Machine-learning estimates, not calculations

formula; functional; interface separation energy [J/m²]
PdHg (111)/CoSi (100); surrogate r2SCAN+rVV10; 3.06
YOF (0001)/BeSe (110); surrogate r2SCAN+rVV10; 0.52